Rough figures, taken from calculations and perturbed at random

- α-Al2O3, Hf substituting for Al next to substitutional Mg on the Al site: approximate HSE06 association energy for Hf_Al(+1) + Mg_Al(-1) → Hf_Al–Mg_Al(0) 0.51 eV
- B4 ZnO, N-on-O substitution and Al at a site normally held by Zn side by side: approximate HSE06 neutral-state association energy 2.13 eV
- cubic Y2O3 [Ia-3], nearest-neighbor pair of a V_Y vacancy and a F_O substitution: approximate HSE06 stabilization energy of the pair in F_O(+1) + v_Y(-3) → F_O–v_Y(-2) 1.37 eV
- β-Si3N4, B_Si-Mg_Si pair: approximate HSE06 binding energy (positive if they attract) (Fermi level at mid-gap) -1.13 eV
- HfO2 [Pca21], F on the O sublattice next to one La atom in place of a host Hf atom: approximate HSE06 reaction energy gain for F_O(+1) + La_Hf(0) → F_O–La_Hf(+1) 0.14 eV
- diamond, Al on C's site next to B on C's site: approximate HSE06 binding energy (positive if they attract) (between neutral defects) 1.72 eV
- monoclinic ZrO2 [P21/c], Cl on O's site next to a vacancy of O: approximate HSE06 (remark: Cl_O–v_O(+5) may not be converged; the host may rearrange around Cl_O(+3)) energy lowering upon pairing, Cl_O(+3) + v_O(+2) → Cl_O–v_O(+5) -0.35 eV
- zinc-blende InP [F-43m], Si substituting for In and substitutional Si on the In site on neighbouring sites: approximate HSE06 equilibrium binding energy at the conduction band's bottom -0.26 eV
- wurtzite AlN [P63mc], Ge on Al's site next to Y on Al's site: approximate HSE06 Fermi-level-dependent binding energy at mid-gap -0.09 eV
- crystalline InGaZnO4, with Ga and Zn ordered in rows, Al_Zn-Li_Zn pair: approximate HSE06 binding energy associated with Al_Zn(+1) + Li_Zn(-1) → Al_Zn–Li_Zn(0) 0.42 eV
- Ge-I, carbon substituting for germanium paired with sulfur on the germanium site: approximate HSE06 binding energy (positive if they attract) (Fermi level at the conduction band's bottom) 1.11 eV
- diamond cubic Si, Ge on Si's site next to interstitial Si: approximate HSE06 charge-neutral pair binding energy 0.19 eV
- 4H-SiC [P63mc], one Ga atom in place of a host Si atom and an extra O atom between lattice sites side by side: approximate HSE06 energy released by the reaction Ga_Si(0) + O_i(+1) → Ga_Si–O_i(+1) 1.3 eV
- 2H-WSe2 [P63/mmc], complex of a vacancy on the Se sublattice and the Re-on-W substitution at nearest-neighbour separation: approximate HSE06 (remark: the donor level of Re_W is probably too deep) Fermi-level-dependent binding energy at the valence band's top 0.26 eV
- zinc-blende GaAs, 1NN complex of the Zn-on-Ga substitution with a single Be atom replacing Ga: approximate HSE06 charge-conserving binding energy for Be_Ga(-1) + Zn_Ga(-1) → Be_Ga–Zn_Ga(-2) -0.51 eV
- α-quartz SiO2 [P3221], Al_Si substitutional defect directly beside the O monovacancy: approximate HSE06 binding energy (attraction positive) for Al_Si(-1) + v_O(0) → Al_Si–v_O(-1) 0.44 eV
- wurtzite GaN, P on N's site next to interstitial Li: approximate HSE06 binding energy (positive if they attract) (between neutral defects) -0.09 eV
- hexagonal La2O3, aluminum atom occupying a lanthanum site paired with yttrium replacing a lanthanum atom: approximate HSE06 binding energy with pair and constituents neutral 0.68 eV
- orthorhombic Si2N2O, Al on Si's site next to O on N's site: approximate HSE06 charge-conserving binding energy for Al_Si(0) + O_N(+1) → Al_Si–O_N(+1) 0.85 eV
- zinc-blende GaP, S on P's site next to S on P's site: approximate HSE06 (remark: the host may rearrange around S_P–S_P(0)) binding energy in the neutral charge state 0.79 eV
- zircon-type HfSiO4, one Al atom in place of a host Si atom as a nearest neighbour of Al substituting for Si: approximate HSE06 (remark: the host may rearrange around Al_Si–Al_Si(+2)) energy released by the reaction Al_Si(+1) + Al_Si(+1) → Al_Si–Al_Si(+2) 0.98 eV
- zinc-blende SiGe [F-43m], As at a site normally held by Si and the Sn-on-Ge substitution side by side, an ordered alloy: approximate HSE06 (remark: As_Si–Sn_Ge(+1) can rearrange into a lower defect; Sn_Ge(0) can rearrange into a lower defect) neutral-state association energy 0.15 eV
- β-Ga2O3, Hf on Ga's site next to a vacancy of O: approximate HSE06 complex binding energy with E_F at the conduction band's bottom -0.9 eV
- c-BN, Be on the B site paired with Mg on the B site: approximate HSE06 binding energy in the neutral charge state 0.52 eV